According to ML-HSE06 hybrid DFT, P_F in SrZnPF (P4/nmm, no. 129) (remark: further charges may be stable) has a transition level above valence band (0/-1) of 1.52 eV.

At the ML model of the study of a defect (r2SCAN+rVV10, against HSE06's band edges) level, Ge_P in Ca3P2 (C2/m, no. 12) (remark: further charges may be stable) shows a defect's formation energy in mid-gap, under the growth that favours it of 0.95 eV.

At the ML-r2SCAN meta-GGA level, the HfW2/AlGaN2(10-10) contact shows an interface energy of 0.66 J/m².

According to ML-HSE06 + spin-orbit coupling, the InP/GaPSb (87.5% Sb) interface grown on In0.375Al0.625Sb(110) (remark: this method failed a lab check) has a hole barrier from the first layer into the second of -0.71 eV.

According to ML-G0W0 with spin-orbit coupling, Sr2OAu2 (Pnma, no. 62) has a predicted band gap of 1.06 eV.

At the ML-r2SCAN meta-GGA level, Zr2Rh5Ir (Pbam, no. 55) shows a plasma frequency of 5.31 eV.

At the ML-HSE06 hybrid DFT level, Ca3PtRu4O14 (R-3m, no. 166) shows a predicted band gap of 0.29 eV.

According to an ML model of a dielectric-dependent hybrid + spin-orbit coupling, the LaGa0.75In0.25O3/LaSc0.5Lu0.5O3 interface grown on Ba0.5Pb0.5Sn0.5Ti0.5O3(001) (remark: this method failed a lab check) has a hole barrier from the first layer into the second of -0.31 eV.

According to ML-r2SCAN meta-GGA, the KHfW3Si8C16 (11-20) surface (R3m, no. 160) has an adsorption energy of H2O by r2SCAN of -1.36 eV.

According to ML-r2SCAN meta-GGA, Sc3Al2Pd6PtRh2 (Ibam, no. 72) has a predicted band gap of 0.00 eV.

At the ML-r2SCAN+rVV10 level, a-SiC0.887 (density 2.449 g/cm³) (remark: a learned potential made the glass) shows a Young's modulus of 201 GPa.

According to ML-DD-RSH-CAM, Bi on Ga's site in Bi25GaO39 (P1) (remark: further charges may be stable) has a transition level above valence band (+1/0) of 1.87 eV.